Estimated by a model fitted to DFT

{"compound": "CaF2", "space_group": "Fm-3m", "system": "substitutional Na on the Ca site in the first coordination shell of one As atom in place of a host Ca atom", "method": "ML-HSE06", "remark": "shallow levels aren't counted", "-2/-4 charge-state transition energy above the VBM [eV]": 8.29}
{"compound": "β-Ga2O3", "system": "single Cu interstitial adjacent to Zn on the Ga sublattice", "method": "surrogate HSE06", "remark": "shallow levels aren't counted", "+1/0 thermodynamic level (from VBM) [eV]": 2.4}
{"compound": "zinc-blende GaAs", "system": "substitutional W on the Ga sublattice diffusing with a Ga vacancy in charge state 0", "method": "surrogate r2SCAN", "migration barrier [eV]": 2.25}
{"compound": "zinc-blende SiGe", "system": "P on the Ge sublattice and Na substituting for Si side by side, an ordered alloy", "method": "estimated HSE06", "remark": "shallow levels aren't counted", "thermodynamic charge transition level (0/-1) from the valence band [eV]": 0.46}
{"compound": "rutile SnO2", "system": "Ag_Sn-S_O complex", "method": "ML-predicted HSE06", "binding energy of the complex formed via Ag_Sn(0) + S_O(+2) → Ag_Sn–S_O(+2) [eV]": 4.21}
{"compound": "beta-Si3N4", "space_group": "P63/m", "system": "Si replacing a N atom beside Li replacing a Si atom", "method": "ML-HSE06", "remark": "shallow levels aren't counted", "distance of the 0/-1 level below the conduction band [eV]": 2.46}
{"compound": "zinc-blende GaP", "space_group": "F-43m", "system": "1NN complex of an empty P lattice site with one Li atom in place of a host Ga atom", "method": "ML-estimated HSE06", "binding energy for E_F pinned at the valence band's top [eV]": 2.08}
{"compound": "InGaZnO4", "space_group": "P2/m", "system": "P on the In sublattice as a nearest neighbour of an empty O lattice site, an ordered alloy", "method": "estimated HSE06", "complex binding energy, P_In(+2) + v_O(+2) → P_In–v_O(+4) [eV]": -0.32}
{"compound": "4H-SiC", "space_group": "P63mc", "system": "Ba substituting for C adjacent to Sc at a site normally held by Si", "method": "ML-HSE06", "remark": "shallow levels aren't counted", "+2/+1 thermodynamic level below the CBM [eV]": 2.85}
{"compound": "monoclinic HfO2", "space_group": "P21/c", "system": "vacancy left by a missing Hf atom and interstitial K on neighbouring sites", "method": "ML-estimated HSE06", "binding energy with the Fermi level at mid-gap [eV]": 3.35}
{"compound": "c-BAs", "system": "Mg on B's site next to interstitial Be", "method": "ML-predicted HSE06", "remark": "shallow levels aren't counted", "transition level below conduction band (0/-1) [eV]": 1.65}
{"compound": "zinc-blende CdTe", "system": "substitutional C on the Te sublattice paired with P at a Cd site", "method": "estimated HSE06", "pair binding energy for a Fermi level at the conduction band's bottom [eV]": 0.49}
{"compound": "hafnon (HfSiO4)", "system": "nearest-neighbor pair of a Sn atom occupying a Si site and substitutional Al on the Si sublattice", "method": "estimated HSE06", "pair binding energy for a Fermi level at the conduction band's bottom [eV]": -0.43}
{"compound": "wurtzite AlN", "space_group": "P63mc", "system": "B_Al substitution next to P on the N site", "method": "ML-predicted HSE06", "remark": "shallow levels aren't counted", "ε(+3/+2) above the valence band maximum [eV]": 0.54}
{"compound": "rhombohedral LaAlO3", "system": "single F interstitial and substitutional Ti on the Al site on neighbouring sites", "method": "ML-HSE06", "remark": "shallow levels aren't counted", "depth of the +1/0 level below the CBM [eV]": 4.63}
{"compound": "h-BN", "system": "Y on B's site next to interstitial Fe", "method": "ML-estimated HSE06", "reaction energy gain for Y_B(0) + Fe_i(0) → Y_B–Fe_i(0) [eV]": 1.18}